Estimated by a model fitted to DFT

HfO2 [Pca21], nearest-neighbour configuration of substitutional Y on the Hf site and one As atom in place of a host O atom
functional: ML-estimated HSE06
binding energy associated with As_O(+5) + Y_Hf(-1) → As_O–Y_Hf(+4): 1.15 eV